Rough figures, taken from calculations and perturbed at random

diamond cubic Si [Fd-3m], In on Si's site next to P on Si's site by approximate HSE06 -> E_bind (positive means attraction) for EF at midgap 0.76 eV